These calculated values have been blurred a little, so none is exact

Q: What does approximate DFT-HSE06 give for nitrogen substituting for oxygen complexed with sulfur substituting for oxygen in monoclinic HfO2 (remark: a level of N_O–S_O may be missing)?
A: The transition level (+/-) above Ev is 2.29 eV.